* amorphous Sb21Ge20Te59: an ML model of a learned potential density 5.81 g/cm³
* Li₄SnPtS₄ [C2/m]: ML-HSEsol static dielectric constant 14.6
* amorphous W₀.₇₃Al₀.₁₉Ti₀.₀₅Si₀.₀₃O₂.₆₃₅: ML-r2SCAN meta-GGA (remark: a learned potential made the glass) static dielectric constant 8.8
* YSc₃Te₃O₃ [P1]: ML-r2SCAN meta-GGA formation energy -2.69 eV/atom
* CuZn(110) on top of polar orthorhombic hafnia-structured ZrO₂(210): ML-r²SCAN+rVV10 (remark: this method failed a lab check) work of separation 1.03 J/m²
* V₆FeCoO₁₆ [P-1]: ML-r²SCAN+U bulk modulus 77 GPa
* amorphous SiO₂/HfO₂ interface modified by an oxide layer of 50 at.% Al and 50 at.% V on a cation basis: ML-r2SCAN meta-GGA (remark: a learned potential made the glass; this method failed a lab check; the HfO2 is largely crystalline) threshold shift 0.029 V
* HfMo2 on c-BN(110): ML-r²SCAN with HSE06 band edges (remark: this method failed a lab check) electron barrier 3.21 eV
* MgSnN2 [Pnn2], temperature: 300: ML-r2SCAN meta-GGA mean lattice thermal conductivity with one isotope of each element at 300 K by the Boltzmann equation in r2SCAN 60 W/(m K)
* interface of BiAl₀.₂₅Y₀.₇₅O₃ with Sr₀.₅Pb₀.₅Zr₀.₂₅Sn₀.₇₅O₃ on Ba₀.₅Pb₀.₅Hf₀.₂₅Sn₀.₇₅O₃(001): an ML model of a dielectric-dependent hybrid + spin-orbit coupling (remark: this method failed a lab check) hole barrier from the first layer into the second 0.39 eV
* Hf₄Cr₃Ni [Pmmm]: ML-r2SCAN meta-GGA formation energy -0.02 eV/atom
* KTm₃Mg₂Te₅Se₂ [Cm], (001) slab: ML-RPBE adsorption energy of N by RPBE 1.93 eV
* amorphous Mg₈S₃₂Sb₅₀Se₁₀: ML-r²SCAN+rVV10 (remark: a learned potential made the glass) formation energy -0.25 eV/atom
* Li₂CeIn₄Cu₂S₉ [C2/m], neutral Li vacancy (VLi), Li-rich: ML-r2SCAN meta-GGA formation energy 1.95 eV
* PbLa₂Te₂Se₂ [Pnma], (001) slab: ML-r²SCAN+rVV10 ionization energy 5.10 eV
* LaNbSe₄ [I-42m], Zr-for-La substitution (ZrLa): ML-r²SCAN with HSE06 band edges (remark: further charges may be stable) transition level above valence band (+1/0) 1.13 eV
* Ba₂In₂SeSF₂ [P222₁]: ML-r2SCAN meta-GGA mean electron effective mass 0.60 m_e
* Co₃MnSe₄ [Pmn2₁]: ML-r2SCAN meta-GGA hole mass 2.27 m_e
* Ta₃WMn₂ [P4/mmm]: ML-PBEsol + spin-orbit coupling phonon-limited resistivity at 300 K 11.6 μΩ cm
* a-HfSiO₄ with a Pt₃Ag metal gate: ML-r2SCAN meta-GGA (remark: a learned potential made the glass; this method failed a lab check) effective work function 4.87 eV
* Ta3Lu on amorphous SiO2: ML-r2SCAN meta-GGA (remark: a learned potential made the glass; this method failed a lab check) effective work function 3.48 eV
* Bi₂₄Te₅S₃₅ [P31m]: ML-r²SCAN+rVV10 hole mass 1.99 m_e
* amorphous Co₈₀Ni₁₂Si₈: ML-r2SCAN meta-GGA (remark: a learned potential made the glass; the modulus is about 15% above a fully relaxed glass's) Young's modulus 156 GPa
* LaTi2CdAs2 [Cm]: ML-r2SCAN meta-GGA estimated band gap 0.00 eV